Throughout this document, values are a machine-learned model's estimates of what the named functional would produce, not calculations or measurements. Some random noise has been added.

The predicted binding energy (neutral pair relative to its separate neutral parts, positive if bound) for a single Au atom replacing Ge with the Ca-on-Si substitution as its nearest neighbour in SiGe, ordered as zinc blende (the real alloy is random), using ML-predicted HSE06, is 1.5 eV.
Method: ML-predicted HSE06; property: neutral-pair binding energy (positive when the pair is more stable than its separate neutral parts); structure: a pair of adjacent defects in SiGe, ordered as zinc blende (the real alloy is random) comprising the Sb_Ge substitutional defect and the Al_i defect; value: about 0.4 eV.
In the ML-predicted HSE06 description of one B atom in an interstitial position directly beside the Co_Si substitutional defect in SiGe, ordered as zinc blende (the real alloy is random), the pair stabilization energy (energy saved by combining two neutral defects into a neutral complex) is 2.1 eV.
What does ML-predicted HSE06 give for the binding energy of silicon with an interstitial B atom sitting right next to vanadium on the Si sublattice (remark: all defects neutral)? 2.24 eV.
Within the ML-predicted HSE06 approximation, the trapping energy (energy released when the neutral cluster binds one more neutral interstitial) for silicon containing interstitial H attached to a vacant site bordered by three Be in substitutional positions takes the value 2.86 eV.
For the As-on-Si substitution directly beside an extra Pd atom between lattice sites in SiGe, ordered as zinc blende (the real alloy is random), the pair binding energy (energy of the isolated neutral defects minus that of the neutral pair) at the ML-predicted HSE06 level of theory is 0.23 eV.
For a system consisting of the F-on-Si substitution in the first coordination shell of In on a host lattice site in silicon, the ML-predicted HSE06 pair dissociation energy (energy needed to split the neutral pair into isolated neutral defects) is 2.2 eV.
Q: What is the ML-predicted HSE06 pair stabilization energy (energy saved by combining two neutral defects into a neutral complex) for one Ni atom in an interstitial position paired with Sb substituting for Si at nearest-neighbour distance in SiGe? A: about 0.9 eV.
What does ML-predicted HSE06 give for the pair binding energy (energy of the isolated neutral defects minus that of the neutral pair) of the 1NN complex of a single Li interstitial with P at a site normally held by Ge in SiGe, ordered as zinc blende (the real alloy is random)? about 0.3 eV.
System: a substitutional Si atom and interstitial C in adjacent positions in the germanium lattice; functional: ML-predicted HSE06; association energy (energy released on pairing, with all species neutral): 0.7 eV.
Going by ML-predicted HSE06, the defect binding energy (pair and separate parts all uncharged, positive means bound) for the nearest-neighbour configuration of an empty Ge lattice site and Al on the Si sublattice in SiGe (F-43m) should be 1.3 eV.
According to ML-predicted HSE06, the pair binding energy (neutral charge states, negative if unbound) for Sc at a site normally held by Si in the first coordination shell of the Na_i defect in SiGe, ordered as zinc blende (the real alloy is random) equals 1.75 eV.
